{"formula": "β-Al0.25In0.5Ga1.25O3/β-Al0.75In0.5Ga0.75O3 on β-Al0.75In0.5Ga0.75O3(001)", "xc": "an ML model of a dielectric-dependent hybrid + SOC", "remark": "this method failed a lab check", "valence band discontinuity ΔEv (positive if higher in β-Al0.25In0.5Ga1.25O3) [eV]": 0.10}
{"formula": "β-Al0.25In0.25Ga1.5O3/β-(In0.125Ga0.875)2O3 heterojunction, pseudomorphic on β-Al0.5In0.25Ga1.25O3(001)", "xc": "an ML model of a dielectric-dependent hybrid + SOC", "remark": "this method failed a lab check", "valence band discontinuity ΔEv (positive if higher in β-Al0.25In0.25Ga1.5O3) [eV]": 0.02}
{"formula": "β-(Al0.75Ga0.25)2O3/β-Al1.25In0.25Ga0.5O3 heterojunction, pseudomorphic on β-Al0.75Ga1.25O3(−201)", "xc": "an ML model of a dielectric-dependent hybrid + SOC", "remark": "this method failed a lab check", "valence band discontinuity ΔEv (positive if higher in β-Al1.5Ga0.5O3) [eV]": -0.34}
{"formula": "Ba0.5Pb0.5TiO3/NaSbO3 on SrZr0.75Ge0.25O3(001)", "xc": "an ML model of a dielectric-dependent hybrid + SOC", "remark": "this method failed a lab check", "valence band discontinuity ΔEv (positive if higher in Ba0.5Pb0.5TiO3) [eV]": 1.33}
{"formula": "CaSnO3/YInO3 heterojunction, pseudomorphic on BaTiO3(001)", "xc": "an ML model of a dielectric-dependent hybrid + SOC", "remark": "this method failed a lab check", "valence band discontinuity ΔEv (positive if higher in CaSnO3) [eV]": -0.94}
{"formula": "KNbO3/SrHfO3 on SrTiO3(001)", "xc": "an ML model of a dielectric-dependent hybrid + SOC", "remark": "this method failed a lab check", "valence band discontinuity ΔEv (positive if higher in KNbO3) [eV]": 0.28}
{"formula": "KTaO3/BiIn0.25Lu0.75O3 heterojunction, pseudomorphic on PbHf0.75Sn0.25O3(001)", "xc": "an ML model of a dielectric-dependent hybrid + SOC", "remark": "this method failed a lab check", "valence band discontinuity ΔEv (positive if higher in KTaO3) [eV]": -0.75}
{"formula": "CaZrO3/Ba0.5Ca0.5HfO3 heterojunction, pseudomorphic on SrTiO3(001)", "xc": "an ML model of a dielectric-dependent hybrid + SOC", "remark": "this method failed a lab check", "valence band discontinuity ΔEv (positive if higher in CaZrO3) [eV]": 0.03}